NaAc(SO4)2 (P-1) | ML-r2SCAN meta-GGA | formation energy -2.29 eV/atom